Machine-learning estimates, not calculations

| formula | symmetry | case | functional | remark | result |
|---|---|---|---|---|---|
| 4H-SiC | P6$_{3}$mc | complex formed by In substituting for Si and interstitial N | ML-DFT-HSE06 | shallow levels aren't counted | transition level above valence band (0/-1) 1.71 eV |
| beta-Si3N4 | P63/m | C on Si's site next to Sc on Si's site | estimated DFT-HSE06 | shallow levels aren't counted | transition level above valence band (0/-1) 1.33 eV |
| wurtzite GaN | P6$_{3}$mc | complex formed by Sb substituting for Ga and Sn substituting for Ga | surrogate DFT-HSE06 | - | binding energy (positive if they attract) (Sb_Ga(+2) + Sn_Ga(+1) + e⁻ → Sb_Ga–Sn_Ga(+2)) -0.56 eV |
| ferroelectric orthorhombic HfO$_{2}$ | - | complex formed by Br substituting for O and Mo substituting for Hf | ML-estimated DFT-HSE06 | shallow levels aren't counted | transition level above valence band (+3/+2) 2.56 eV |
| ceria (CeO$_{2}$) | Fm$\bar{3}$m | complex formed by Ga substituting for Ce and Se substituting for O | ML-estimated DFT-HSE06 | - | binding energy (positive if they attract) (between neutral defects) 1.88 eV |
| C | Fd-3m | Co migration by the interstitial mechanism, diamond-cubic, charge +2 | estimated DFT-r2SCAN | - | migration barrier 1.02 eV |
| CuAu-I ordered In$_{0.5}$Ga$_{0.5}$As | P$\bar{4}$m2 | complex formed by C substituting for In and interstitial N, chemically ordered alloy | ML-predicted DFT-HSE06 | - | binding energy (positive if they attract) (Fermi level at the conduction band's bottom) 1.57 eV |
| rutile SnO$_{2}$ | P4$_{2}$/mnm | complex formed by Ag substituting for Sn and Ta substituting for Sn | ML-estimated DFT-HSE06 | - | binding energy (positive if they attract) (Ag_Sn(-2) + Ta_Sn(+1) → Ag_Sn–Ta_Sn(-1)) 1.46 eV |
| m-ZrO$_{2}$ | - | complex formed by Fe substituting for Zr and the Zr vacancy | estimated DFT-HSE06 | shallow levels aren't counted | transition level above valence band (-2/-3) 2.21 eV |
| W | Im-3m | P migration by the vacancy mechanism, bcc, on W's site, paired with a vacancy of W | ML-DFT-r2SCAN | - | migration barrier 1.93 eV |
| LiTaO3 | R3c | Ga migration by the interstitial mechanism, rhombohedral, charge +1 | ML-estimated DFT-r2SCAN | - | migration barrier 1.13 eV |
| monoclinic Ga$_{2}$O$_{3}$ | - | complex formed by C substituting for Ga and F substituting for O | estimated DFT-HSE06 | - | binding energy (positive if they attract) (C_Ga(+1) + F_O(+1) + 2 e⁻ → C_Ga–F_O(0)) 0.89 eV |